Estimates for ideal, clean interfaces

ML-estimated r²SCAN+rVV10 gives P4/mmm TaRu(111) grown on Fd$\bar{3}$m YPt$_{2}$(110) an ideal work of separation of 4.34 J m⁻².
ML-estimated r²SCAN+rVV10 gives Pnma Cr$_{3}$C(001) grown on P$\bar{3}$m1 Pr$_{2}$O$_{2}$Se(01$\bar{1}$1) (remark: this method failed a lab check: work of separation) an ideal work of separation of 2.28 J m⁻².
ML-estimated r²SCAN+rVV10 gives Pnma MoGe$_{2}$(100) grown on I4/mcm Zr$_{2}$Si(101) an ideal work of separation of 3.59 J m⁻².
ML-estimated r²SCAN+rVV10 predicts that P$\bar{3}$m1 CaZn$_{2}$P$_{2}$(10$\bar{1}$1) grown on I4/mmm OsAl$_{2}$(110) has an ideal work of separation of 1.49 J m⁻².
ML-estimated r²SCAN+rVV10 gives Fm-3m Pb(110) on R-3m BaNiF6(10-10) (remark: this method failed a lab check: work of separation) an ideal work of separation of 1.61 J m⁻².
ML-estimated r²SCAN+rVV10 predicts that Pa-3 SrN2O6(100) on Pnma MoO3(100) has an ideal work of separation of 0.23 J m⁻².
ML-estimated r²SCAN+rVV10 gives Cmcm BaPd(111) grown on Cmcm ScGe(001) an ideal work of separation of 1.63 J m⁻².
ML-estimated r²SCAN+rVV10 predicts that I4/mcm CuAl$_{2}$(211) grown on Fm$\bar{3}$m TbN(100) (remark: this method failed a lab check: work of separation) has an ideal work of separation of 1.81 J m⁻².
ML-estimated r²SCAN+rVV10 predicts that Fm$\bar{3}$m CsF(100) grown on I$\bar{4}$2m Cu$_{2}$ZnSiTe$_{4}$(001) has an ideal work of separation of 0.4 J m⁻².
ML-estimated r²SCAN+rVV10 gives P4/mmm NbRu(110) on P63/m Nb3Se4(10-10) an ideal work of separation of 2.05 J m⁻².
ML-estimated r²SCAN+rVV10 gives P6$_{3}$/mmc Ru(0001) grown on P2$_{1}$/c Ca$_{3}$WO$_{6}$(001) (remark: this method failed a lab check: work of separation) an ideal work of separation of 1.42 J m⁻².
ML-estimated r²SCAN+rVV10 gives Cmc2$_{1}$ MoP$_{2}$(111) grown on P4$_{2}$/mnm IrO$_{2}$(101) an ideal work of separation of 2.75 J m⁻².